Machine-learning estimates for known or invented materials (not first-principles results).

[ML-r2SCAN meta-GGA] SrTiO2(TeO3) in P-1, (011) surface: IP = 6.27 eV
[ML-r2SCAN meta-GGA] Ni3Rh2B2 in C2/m, No. 12: B0 = 242 GPa
[ML-r2SCAN meta-GGA] amorphous SiO2/HfO2 with an oxide layer of 75% B and 25% Al (remark: a learned potential made the glass; this method failed a lab check; the HfO2 is largely crystalline): Vth change = -0.107 V
[ML-r2SCAN meta-GGA] amorphous hafnium-zinc-selenium (34 at.% Hf, 15 at.% Zn and 51 at.% Se) (remark: a learned potential made the glass): ε(0) = 18.0